Estimates, from a fitted model

For each compound: ML-estimated formation enthalpy [eV/atom]; ML-estimated linear thermal expansion coefficient [ppm/K]; ML-estimated bulk modulus K [gigapascals]; ML-estimated Debye temperature [kelvins]
NaH2ClO is -1.46 30.7 22.6 328
Zn3W2O9 is -2.03 8.1 77 328
ErAlPt is -1.17 11.5 125 231
LuBeZn is -0.30 12.5 82 316
Cu2Sn is -0.05 19.4 103 289
SrI2(F2O)2 is -1.94 25.6 31.7 202
Li3ScF6 is -3.63 22.2 55 524
scandium difluoride is -3.69 13.6 87 476
K2PtF4 is -2.32 34.4 28.0 233
Al5V2Sn5 is -0.14 13.9 85 327
CrSn5O8 (P21/c) is -1.75 11.5 48.1 302
Sm0.97La0.03CoO2.982 is -2.61 9.8 181 480
TaPt is -0.65 7.2 263 302
Tm(OSe)3 is -1.58 17.8 37.7 216
Hg2NI0.4Br0.6 is 0.00 20.1 44.0 126
Bi4O3 is -0.84 14.9 69 170
Sn2Zn is -0.03 19.3 54 211
La5Al3 is -0.39 11.4 47.0 204
Dy5P3 is -1.41 11.0 81 275
BiS0.26Se0.74I is -0.37 22.2 23.3 129
TaPd0.3984Ni0.5976 is -0.31 8.7 214 276
MgHBrO is -1.91 20.2 38.0 329
Tb4Fe2S9 is -1.77 10.6 77 291
Sc17Si4 is -0.50 10.8 72 400